Machine-learning estimates, not calculations

Formula, Method, Remark, Work of separation W_sep [J/m^2]
R3m InSe(0001) on P63/mmc LaSeF(0001), ML-r2SCAN+rVV10, -, 0.3
I4/mcm W2B(101) on P63/mmc Re(10-10), ML-r2SCAN+rVV10, -, 6.2
film of Mo2B(211) [I4/mcm] on HfSi(110) [Pnma], ML-r2SCAN+rVV10, -, 3.6
film of In(001) [I4/mmm] on Sr2NBr(0001) [R-3m], ML-r2SCAN+rVV10, this method failed a lab check: work of separation, 0.3
P63/mmc Zr(0001) on Pnma Ca2SiO4(100), ML-r2SCAN+rVV10, this method failed a lab check: work of separation, 1.2
film of Pd3P2S8(0001) [P-3m1] on YOF(0001) [R-3m], ML-r2SCAN+rVV10, -, 0.1
film of LaCd(100) [Pm-3m] on ZrPtGe(101) [Pnma], ML-r2SCAN+rVV10, -, 2.8
film of InSe(0001) [P6_3/mmc] on SrZrN2(10-14) [R-3m], ML-r2SCAN+rVV10, -, 0.6